Estimates, from a fitted model

Mo0.88Pt0.12 has an ML-estimated melting point T_m of 1877 K at room temperature. The ML-estimated melting point of K0.56Cs0.44Cl is of order 945 K.